Estimates from a network trained on simulations.

Calculations on crystalline AgIr/a-Al2O3 with ML-r2SCAN (remark: a learned potential made the glass; this method failed a lab check) yield a Φm,eff of 4.7 eV.

Calculations on substitutional chlorine on the selenium site (Cl_Se) in orthorhombic AgCd2PSe4 [Pmn2_1] with ML-r2SCAN with HSE06 band edges (remark: further charges may be stable) yield a (+/0) level relative to the valence band maximum of 1.3 eV.

With ML-r2SCAN, we obtain for the Mn_N + N_Mn antisite pair in monoclinic Mn10GeAs3N3 [P2_1/m] (charge: 0) a ΔE for site exchange of a nearby atom pair of 4.0 eV.

With ML-r2SCAN with HSE06 band edges, we obtain for Ge on Mg's site in Mg2Mo3O8 [P63mc] (in the growth that favours it most) (remark: further charges may be stable) a defect formation energy E^f for a mid-gap Fermi level of 0.6 eV.